Estimates for ideal, clean interfaces

ML-r2SCAN+rVV10 gives Ti(0001) on B-ended MgB2(10−14) (aluminium diboride structure) (remark: this method has passed no lab check, and failed one on pairs that react) a work of separation of 3.57 J m-2.
ML-r2SCAN+rVV10 gives the rock-salt ErAs(100)/chalcopyrite-type CuPN$_2$(110) interface (remark: this method failed a lab check: work of separation) a work of separation of 1.31 J m-2.